Formula  Symmetry  Theory  Remark  Result
Ag2PS3  P212121  ML-DFT-HSE06  -  predicted E_gap 2.66 eV
Cs2BaZn2Sn2  #62  ML-DFT-r2SCAN  -  K0 16.0 GPa
rhombohedral RbSmO2 (0001)/cubic Si (100) interface, coincidence cell 3  -  ML-r2SCAN+rVV10 with HSE06 band edges  4f levels left out  valence band discontinuity ΔEv (positive if higher in the film) -0.37 eV
Dy2NiAs2  #194  ML-DFT-r2SCAN  4f levels left out  predicted E_gap 0.00 eV
C12H9N5PtS2  #2  ML-r2SCAN+rVV10  -  rigidity modulus 5.6 GPa
Ge2W8Te13S16  #2  ML-r2SCAN+rVV10  -  predicted E_gap 0.26 eV
Nb2Mo3  #139  ML-DFT-r2SCAN  -  rigidity modulus 95 GPa
InAsSb (25% Sb)/InAs heterostructure, pseudomorphic on InAs0.3125P0.6875(001)  -  ML-HSE06+SOC  this method failed a lab check  valence band discontinuity ΔEv (positive if higher in the first layer) 0.34 eV
In2RhPdGe  P4/nmm  ML-DFT-r2SCAN  -  heat of formation -0.42 eV per atom
a-SiO2 covered by Be3Ta  -  ML-DFT-r2SCAN  a learned potential made the glass  unrelaxed Wad 2.27 J m⁻²
a-HfO2 covered by crystalline Ta3Nb  -  ML-DFT-r2SCAN  a learned potential made the glass  unrelaxed Wad 3.24 J m⁻²
Sr2GaSn2  #139  ML-DFT-r2SCAN  -  plasma frequency 3.52 eV